{"compound": "SrGaGe3Pd5", "space_group": "P2221", "method": "ML-r2SCAN", "estimated Eg [eV]": 0.00}
{"compound": "Ba4IrPb12", "space_group": "P1", "system": "(100) surface", "method": "ML-r2SCAN+rVV10", "electron work function [eV]": 3.39}
{"compound": "amorphous Si50Mg50 oxynitride with 37% N", "method": "ML-r2SCAN", "remark": "a learned potential made the glass", "estimated band gap including tail states [eV]": 3.15}
{"compound": "(112) tetragonal magnesium mercury selenide MgHg4Se5 surface", "space_group": "I-4", "method": "ML-r2SCAN+rVV10", "specific surface energy [J m⁻²]": 0.37}
{"compound": "(10-12) hexagonal palladium arsenide Pd7As3 surface", "space_group": "P6_3mc", "method": "ML-PBEsol", "specific surface energy [J m⁻²]": 1.22}
{"compound": "β-Al0.25In0.5Ga1.25O3/β-(AlxIn1−x)2O3 (x = 0.75) heterojunction, pseudomorphic on β-Al1.5In0.5O3(001)", "method": "an ML model of a dielectric-dependent hybrid+SOC", "remark": "this method failed a lab check", "conduction band offset of β-Al1.5In0.5O3 with respect to β-Al0.25In0.5Ga1.25O3 [eV]": 0.99}
{"compound": "(212) tetragonal Zr-Ru-Ga compound ZrRu3Ga2 surface", "space_group": "P4/mmm", "method": "ML-r2SCAN", "specific surface energy [J m⁻²]": 2.23}
{"compound": "(201) orthorhombic Ta-W compound Ta5W3 surface", "space_group": "Cmmm", "method": "ML-RPBE", "Cl adsorption energy (RPBE) [eV]": -2.04}
{"compound": "(21-30) hexagonal V-Mo-Ru-Rh compound V2Mo2Ru3Rh surface", "space_group": "P6_3/mmc", "method": "ML-r2SCAN", "ΔE_H* (r2SCAN) [eV]": -0.91}
{"compound": "(112) tetragonal palladium zirconium arsenide Pd5ZrAs surface", "space_group": "P4/mmm", "method": "ML-r2SCAN", "electron work function [eV]": 4.74}
{"compound": "triclinic Sr3Ge2As4", "space_group": "P-1", "system": "W dopant on an As site (WAs)", "method": "ML-HSE06", "remark": "further charges may be stable", "acceptor ionization energy (0/−) [eV]": 0.84}
{"compound": "orthorhombic RbO (001)/cubic CaF2 (110) junction", "method": "ML-r2SCAN+rVV10 with HSE06 band edges", "valence band offset of RbO with respect to CaF2 [eV]": 6.14}
{"compound": "cubic Y-Fe-Co compound YFeCo4", "space_group": "F-43m", "method": "ML-r2SCAN", "estimated Eg [eV]": 0.00}
{"compound": "non-crystalline Te0.6Mg0.4O1.6", "method": "ML-r2SCAN+rVV10", "remark": "a learned potential made the glass", "mass density [g/cc]": 4.90}
{"compound": "W3Ta on top of a-SiO2", "method": "ML-r2SCAN", "remark": "a learned potential made the glass; this method failed a lab check", "Φm,eff [eV]": 4.11}
{"compound": "tetragonal EuSc2O4Cl", "space_group": "P4/mmm", "method": "ML-HSE06", "estimated Eg [eV]": 3.35}